| Compound | Symmetry | Case | Theory | Remark | Result |
|---|---|---|---|---|---|
| Ba₂SnP₂(0 0 1) slab | P2₁/c, no. 14 | from the bulk band edges | ML-r2SCAN+rVV10 | - | ionization energy 3.15 eV |
| scheelite-type cerium(IV) germanate(1 0 1) slab | - | from the bulk band edges | ML-r2SCAN | - | ionization energy 7.03 eV |
| SiC(110) (zinc blende structure)–Hf(0001) interface | - | - | ML-r2SCAN+rVV10 with HSE06 band edges | - | electron barrier 0.51 eV |
| Ca₆Mg₄TaO₁₂(1 0 0) slab | Pnma, no. 62 | - | ML-r2SCAN | - | ionization energy 2.60 eV |
| Sc₂AgTe | Cmcm, no. 63 | - | ML-HSE06 | - | estimated band gap 0.00 eV |
| monolayer BiOCl on VN(100) | - | - | ML-r2SCAN+rVV10 | - | unrelaxed work of separation 0.42 J/m² |
| AgZn/GaP(001) interface | - | - | ML-r2SCAN with HSE06 band edges | this method failed a lab check | electron barrier 1.39 eV |
| LiSr₂IBr₂ClF(1 -1 1) slab | P-1, no. 2 | - | ML-r2SCAN+rVV10 | - | ionization energy 6.57 eV |
| a-SiO₂/a-HfO₂ interface with Be–Ta oxide interlayer (cation ratio 75:25) | - | - | ML-r2SCAN | a learned potential made the glass; this method failed a lab check; the HfO2 is largely crystalline | threshold shift 0.103 V |
| a-SiO₂ with a MoNi metal gate | - | - | ML-r2SCAN | a learned potential made the glass | unrelaxed work of separation 1.00 J/m² |
| LiCd₂InO₄ | P222, no. 16 | point defect V_In | ML-HSE06 | further charges may be stable | transition level above valence band (0/-1) 1.38 eV |
| InFeO₃ | P6₃/mmc, no. 194 | point defect F_O, under the most favorable growth conditions for the defect | ML-r2SCAN with HSE06 band edges | further charges may be stable | formation energy with Fermi level in mid gap -0.60 eV |